ML-DFT (r2SCAN) predicts that a (001)-oriented surface of Cd2TeSe (space group I-42d) has a surface energy per unit area of 0.42 J m⁻².

ML-HSE06 with spin-orbit coupling where it matters, averaged at 300 K, over all directions predicts that ZnMg2Te3 (space group Imm2) has an avg. mh* at the HSE06 level of 0.65 mₑ.